Predictions of a model fitted to DFT for real and hypothetical materials (not calculations)

KScP2O7 in P21
functional: ML-DFT (r2SCAN)
maximum shear piezoelectric charge constant: 6.3 pC/N

rhombohedral TaCu3Se3S in R3m, #160
functional: ML-DFT (r2SCAN)
maximum shear piezoelectric charge constant: 5.5 pC/N

monoclinic Mo3CuCa2O8 in Cm, #8
functional: ML-PBEsol+U
maximum shear piezoelectric charge constant: 25.3 pC/N

tetragonal ZnMg2Te2Cl2 in P-4m2, #115
functional: ML-r2SCAN+rVV10 and r2SCAN
maximum shear piezoelectric charge constant: 7.2 pC/N